Within ML-DFT-r2SCAN, AgLaTe$_{2}$ (space group I4/mmm, tetragonal) is found to have an elastic modulus c$_{66}$ of 39.4 GPa. rhombohedral diyttrium carbide (0001) grown on CrB-type nickel monoboride (010) was studied in ML-r2SCAN+rVV10, where its minimum distance across the interface d$_{min}$ equals 2.59 Å.